monoclinic SrCa2Al2N4 (C2) / ML-DFT (r2SCAN) / phonon contribution to the Helmholtz free energy (T = 200 K) 59.0 meV per atom
LiNd2HO3 (Immm) / ML-DFT (r2SCAN) / phonon contribution to the Helmholtz free energy (T = 200 K) 65.2 meV per atom
orthorhombic Na3AgO2 (Ibam) / ML-DFT (r2SCAN) / phonon contribution to the Helmholtz free energy (T = 200 K) 28.2 meV per atom
Sr2Al2Ge3 (C2/m) / ML-DFT (r2SCAN) / phonon contribution to the Helmholtz free energy (T = 200 K) 5.5 meV per atom
tetragonal Y3InCo2S9 (I4/m) / ML-DFT (r2SCAN) / phonon contribution to the Helmholtz free energy (T = 200 K) 20.3 meV per atom
orthorhombic ordered MgTe0.75S0.25 (Pmn21) / ML-r2SCAN+rVV10 / phonon contribution to the Helmholtz free energy (T = 200 K) 6.6 meV per atom
triclinic BaMg4Be4N6 (P-1) / ML-DFT (r2SCAN) / phonon contribution to the Helmholtz free energy (T = 200 K) 81.7 meV per atom
orthorhombic SrRuOF4 (Pbcm) / ML-DFT (r2SCAN) / phonon contribution to the Helmholtz free energy (T = 200 K) 38.1 meV per atom
trigonal Cs2Li3Lu9O16 (P-3m1) / ML-DFT (r2SCAN) / phonon contribution to the Helmholtz free energy (T = 200 K) 42.0 meV per atom
Mg2TeS (R3m) / ML-r2SCAN+rVV10 / phonon contribution to the Helmholtz free energy (T = 200 K) 14.5 meV per atom
tetragonal Ac3P4HO11 (P-4m2) / ML-DFT (r2SCAN) / phonon contribution to the Helmholtz free energy (T = 200 K) 71.9 meV per atom
orthorhombic Mg2BeCo2Si3 (Pmmn) / ML-DFT (r2SCAN) / phonon contribution to the Helmholtz free energy (T = 200 K) 44.5 meV per atom